A fitted model's guesses for materials that may not exist (not first-principles results):

[ML-r2SCAN+U] LiNiTiO4 [C2/c], (021) surface: VBM depth below vacuum = 6.17 eV